At the ML-r2SCAN meta-GGA level, orthorhombic Sr₃CaSi₂O₈ (Pmc2₁) shows a widest phonon gap of 265 cm-1.

At the ML-r2SCAN+rVV10 level, orthorhombic K₃CuNiBiSe₈ (P2₁2₁2₁) shows a widest phonon gap of 30 cm-1.

According to ML-r2SCAN meta-GGA, Hf5N6 (P63/mcm) has a widest phonon gap of 73 cm-1.

According to ML-r2SCAN meta-GGA, orthorhombic Nb₂AlN (Cmcm) has a widest phonon gap of 118 cm-1.

According to ML-r2SCAN meta-GGA, Rb4OCl2 (I-42d) has a widest phonon gap of 37 cm-1.

At the ML-r2SCAN+U level, SrCu2F6 (P-31m) shows a widest phonon gap of 14 cm-1.

According to ML-r2SCAN+U, monoclinic Gd₅Cr₂O₁₂ (C2) has a widest phonon gap of 5 cm-1.

According to ML-r2SCAN+U, tetragonal CaMo₂O₄ (I4₁/amd) has a widest phonon gap of 18 cm-1.